Machine-learning estimates, not calculations

When P63/mmc Pm(0001) on F-43m InSb(111)A is calculated with estimated r²SCAN+rVV10 (remark: this method failed a lab check: work of separation), the work of separation is 2.2 J/m².